Properties predicted by machine learning

Q: What does ML-r²SCAN give for Ag2Ga2SnS6 [C2/m]?
A: The ν is 0.300.

Q: What does ML-r²SCAN+U shifted to the HSE06 gap give for GeMg₂FeO₆ [R3]?
A: The limiting efficiency of a 0.5-micrometre-thick solar cell based on the direct absorption spectrum is 26.0 %.

Q: What does ML-r²SCAN+rVV10 give for Sr4SnTe5 [R-3m]?
A: The vibrational free energy F_vib at T = 50 K is 15.7 meV per atom.

Q: What does ML-r²SCAN give for V8Ga4SN3 [P-3m1]?
A: The maximum local magnetic moment is 0.93 μ_B.